V₆O₇F₅ [No. 115] / ML-r2SCAN+U shifted to the HSE06 gap / estimated absorption onset energy minus bandgap: 0.131 eV